Estimated by a model fitted to DFT

crystal & space group & system & theory & remark & result \\
\hline
tetragonal SrTiO3 & - & nearest-neighbour configuration of Ta on the Sr sublattice and one Zr atom in place of a host Ti atom & ML-estimated HSE06 & - & binding energy (positive if they attract) (Fermi level at mid-gap) 0.04 eV \\
HfO2 & Pca21 & Sn in place of one Hf atom beside substitutional Cu on the Hf sublattice & estimated HSE06 & - & binding energy for E_F pinned at the conduction band's bottom -0.35 eV \\
SiC & - & diffusing Cr interstitials in the +2 charge state, 4H & ML-estimated HSE06 & - & migration barrier 3.25 eV \\
fluorite CaF2 & - & Be_i(+2) & estimated r2SCAN & - & migration energy 0.97 eV \\
zinc-blende CdTe & - & first-neighbour pair formed by Mg substituting for Cd and P substituting for Cd & ML-predicted HSE06 & shallow levels aren't counted & +1/-1 transition level relative to the CBM (downward) 0.21 eV \\
wurtzite GaN & - & P_Ga-Cu_i complex & estimated HSE06 & - & neutral-state association energy 1.78 eV \\
α-Al2O3 & R-3c & niobium substituting for aluminum beside boron replacing an aluminum atom & ML-predicted HSE06 & - & binding energy in the neutral charge state 0.62 eV \\
monoclinic ZrO2 & P21/c & Cl on O's site next to interstitial Cu & surrogate HSE06 & - & pair binding energy at total charge +4 -0.13 eV \\
wurtzite AlN & P63mc & I occupying one N site with As occupying one N site as its nearest neighbour & surrogate HSE06 & - & binding energy (positive if they attract) (As_N(0) + I_N(0) → As_N–I_N(0)) 0.28 eV \\
AlAs & F-43m & S migration by the vacancy mechanism, zinc-blende, on As's site, paired with a vacancy of As, charge -1 & estimated HSE06 & - & rate-limiting migration barrier 2.64 eV \\
HfSiO4 & I41/amd & +1 state of interstitial Sb atoms, zircon-type & estimated HSE06 & - & energy barrier for diffusion (excluding formation) 0.64 eV \\
α-quartz SiO2 & - & Sr substituting for Si as a nearest neighbour of an extra H atom between lattice sites & ML-predicted HSE06 & shallow levels aren't counted & -1/-3 level, VBM-referenced 7.52 eV \\